amorphous boron germanium silicon oxide (B₀.₃₇Ge₀.₃₅Si₀.₂₈O₁.₈₁₅) / ML-r2SCAN+rVV10 (remark: a learned potential made the glass) / Young's modulus 40.7 GPa
Cs1 Gd1 Se4 [P4/nbm, tetragonal] / ML-r2SCAN+rVV10 / energy of formation -1.38 eV per atom
CaZrO3/KNb0.5Sb0.5O3 on PbHf0.5Ge0.5O3(001) / an ML model of a dielectric-dependent hybrid with spin–orbit coupling (remark: this method failed a lab check) / electron barrier from the first layer into the second -1.74 eV
N3 W1 Y1 [P2₁/m, monoclinic], 300 K / ML-r2SCAN / isotopically pure lattice thermal conductivity 10.6 W/(m K)
Hf (0001)/corundum-structured In₂O₃ (0001) interface / ML-r2SCAN+rVV10 with HSE06 band edges / electron barrier -0.68 eV
Hf3 O10 Sr4 [I4/mmm, tetragonal] / ML-r2SCAN / electronic permittivity 3.91
Mo4 O1(101) [C2/c, monoclinic] / ML-r2SCAN+rVV10 / surface energy 2.72 J/m²
amorphous tin aluminum silicon lanthanum oxide (Sn₀.₃₅Al₀.₃₂Si₀.₂₄La₀.₀₉O₁.₇₉₅) / ML-r2SCAN+rVV10 (remark: a learned potential made the glass) / density 4.60 g/cm³
Dy2 Ir1 Ni1(20-5) [P2₁/m, monoclinic] / ML-PBEsol / work function 3.47 eV
P-3m1 Ta2C(01-11) on Pnma CsPbBr3(010) / ML-r2SCAN+rVV10 (remark: this method failed a lab check) / work of separation 1.22 J/m²
Nb2 Ni9 O24 Ta4(100) [P2₁/m, monoclinic], from the bulk band edges / ML-r2SCAN / ionization potential 6.20 eV
amorphous Ta33Y28Hf22Al17 oxide / ML-r2SCAN+rVV10 (remark: a learned potential made the glass) / density 7.04 g/cm³
amorphous Nb₃₃.₉O₂₉.₁N₃₇ / ML-r2SCAN+rVV10 (remark: a learned potential made the glass) / formation energy -1.88 eV/atom
N6 Nb4 V1 [P-6c2, hexagonal], Vac_Nb (q = 0) center, niobium chemical potential at its upper limit / ML-r2SCAN / defect formation energy 3.62 eV
amorphous Ti1O1.22N0.52 on SiGe / ML-r2SCAN with hybrid band edges (remark: a learned potential made the glass; this method failed a lab check) / electron barrier 0.17 eV
B10 Ca1 Li1 [Cmmm, orthorhombic] / ML-r2SCAN / bulk modulus 154 GPa
Be1 O4 Sr1 Zn2 [I-42m, tetragonal] / ML-r2SCAN / static permittivity 11.2
Ge–ZnS₁₋ₓSeₓ (x = 0.75) heterointerface, strained to Si₀.₇₅Ge₀.₂₅ (001) / ML-HSE06 with spin–orbit coupling (remark: this method failed a lab check) / hole barrier from the first layer into the second 1.64 eV
amorphous Fe-B-Ni (23 at.% B and 9 at.% Ni, balance Fe) / ML-r2SCAN (remark: a learned potential made the glass) / density 7.41 g/cm³
Gd1 O12 V3 Y2 [C2, monoclinic], gadolinium vacancy migration, ion charge: 3, path: the easiest / ML-HSE06 on a learned potential's paths / migration barrier 2.70 eV
Ca6TlAs [Pmm2] / ML-r2SCAN / plasma frequency 1.78 eV
Mo3 S4 [P-1, triclinic], V_S (q = 0) center, sulfur chemical potential at its upper limit / ML-r2SCAN / defect formation energy 3.08 eV
Hf5 O9 S1 [Pca2₁, orthorhombic] / ML-HSE06 / electronic permittivity 4.94
In1 K1 P1 [C2/m, monoclinic] / ML-HSE06 / predicted band gap 1.28 eV